Learned estimates of DFT results for real and hypothetical materials (not calculations)

With ML-HSE06, we obtain for Cs<sub>3</sub>AtO<sub>4</sub> in Imm2, no. 44 an estimated E<sub>g</sub> of 3.26 eV.
Calculations on the V<sub>2</sub>B<sub>3</sub> (010) (Cmcm)/Sc<sub>2</sub>Zr<sub>2</sub>O<sub>7</sub> (110) (Fd-3m) interface with ML-r2SCAN+rVV10 (remark: this method failed a lab check) yield an interface separation energy of 1.83 J/m^2.
With ML-r2SCAN, we obtain for TiMn<sub>2</sub>Ru<sub>7</sub> intermetallic in P-43m, no. 215 an E<sub>f</sub> of -0.08 eV atom⁻¹.
Calculations on the potassium zinc gallium phosphide KZnGa<sub>2</sub>P<sub>3</sub> in Ama2, no. 40 with ML-r2SCAN yield an estimated E<sub>g</sub> of 0.75 eV.